Machine-learning estimates, not calculations

When rhombohedral RbSmO2(10-14) with a rhombohedral HgIn(10-14) overlayer is calculated with ML-estimated r2SCAN+rVV10 (remark: this method failed a lab check: work of separation), the interface separation energy is 0.7 J/m².